## Sc contact on GaSb(110)
ML-r2SCAN meta-GGA results
interfacial energy: -2.04 J m⁻²

## CsK₆NaCu₄Ge₄ (Pm)
ML-r2SCAN meta-GGA results
hole eff. mass: 2.59 m_e